Estimated by a model fitted to DFT

The nearest-neighbour pair of the In_Si substitutional defect and Cl occupying one O site in orthorhombic Si2N2O was studied in surrogate HSE06, where its binding energy of the complex formed via Cl_O(-1) + In_Si(-1) → Cl_O–In_Si(-2) equals -0.09 eV.